Machine-learning estimates, not calculations

## 4H-SiC, Sc on Si's site next to interstitial O
ML-predicted HSE06 results
remark: shallow levels aren't counted
-1/-3 ionization level above the VBM: 2.93 eV

## β-Ga2O3, Mg_Ga-Nb_Ga pair
surrogate HSE06 results
remark: shallow levels aren't counted
distance of the 0/-1 level below the conduction band: 0.13 eV

## o-HfO2 (Pca21), In on Hf's site next to interstitial Hf
ML-estimated HSE06 results
remark: shallow levels aren't counted
0/-1 thermodynamic level (from VBM): 4.83 eV

## α-quartz SiO2, Li_Si substitution beside Fe substituting for Si
ML-HSE06 results
remark: shallow levels aren't counted
thermodynamic +2/+1 level above the valence band: 0.04 eV

## diamond cubic Si (Fd-3m), interstitial Mn next to interstitial N
ML-predicted HSE06 results
energy released by the reaction Mn_i(+1) + N_i(0) → Mn_i–N_i(+1): 2.12 eV

## wurtzite GaN, complex of Sn in place of one Ga atom and Ta substituting for Ga
estimated HSE06 results
remark: shallow levels aren't counted
CBM-referenced depth of ε(+3/+2): 1.17 eV

## α-Al2O3, Mo at an Al site beside C at an Al site
ML-predicted HSE06 results
reaction energy gain for C_Al(-1) + Mo_Al(0) → C_Al–Mo_Al(-1): 1.64 eV

## rutile SnO2 (P42/mnm), nearest-neighbour pair of substitutional C on the O site and an interstitial F atom
ML-estimated HSE06 results
remark: shallow levels aren't counted
+3/+1 level relative to the VBM: 1.77 eV

## zinc-blende GaAs, interstitial Zr atom [0]
surrogate r2SCAN results
kinetic barrier to long-range diffusion: 1.72 eV

## w-AlN, vacancy left by a missing N atom next to a single As atom replacing N
ML-HSE06 results
binding energy (positive if they attract) (As_N(+1) + v_N(+2) → As_N–v_N(+3)): 0.44 eV

## TaN, W substituting N and migrating via a N vacancy, WC-type
surrogate r2SCAN results
rate-limiting migration barrier: 5 eV

## rutile GeO2, Ag_Ge-Mg_Ge complex
estimated HSE06 results
stabilization energy of the pair in Ag_Ge(-2) + Mg_Ge(-2) → Ag_Ge–Mg_Ge(-4): -1.03 eV